Machine-learning estimates, not calculations

{"compound": "hexagonal VB2 (10-11) on a 6H SiC (10-10) substrate", "method": "ML-estimated r²SCAN+rVV10", "remark": "this method failed a lab check: work of separation", "work of separation [J/m²]": 3}
{"compound": "Fd-3m LaRh2(100) on I-42d CdSnAs2(100)", "method": "ML-estimated r²SCAN+rVV10", "remark": "this method failed a lab check: work of separation", "work of separation [J/m²]": 2.3}
{"compound": "cubic TiRu (110) on an orthorhombic PtGe2 (110) substrate", "method": "ML-estimated r²SCAN+rVV10", "work of separation [J/m²]": 3.5}
{"compound": "Fm-3m Al(111) on P-3m1 CaMg2As2(0001)", "method": "ML-estimated r²SCAN+rVV10", "remark": "this method failed a lab check: work of separation", "work of separation [J/m²]": 0.8}
{"compound": "P4/mcc TaTe4(110) on Cmcm TiSi2(001)", "method": "ML-estimated r²SCAN+rVV10", "work of separation [J/m²]": 0.7}
{"compound": "P63/mmc Er(10-10) on P63mc CdBr2(0001)", "method": "ML-estimated r²SCAN+rVV10", "remark": "this method failed a lab check: work of separation", "work of separation [J/m²]": 1.7}
{"compound": "orthorhombic NiGe (101) on a monoclinic Ni3Sn4 (100) substrate", "method": "ML-estimated r²SCAN+rVV10", "work of separation [J/m²]": 2.9}
{"compound": "cubic YRh2 (111) on a cubic Mo (110) substrate", "method": "ML-estimated r²SCAN+rVV10", "work of separation [J/m²]": 3.8}